Ca4Sc3Al11Sn3 [I4/mmm] | ML-DFT (r2SCAN) | predicted bandgap 0.0 eV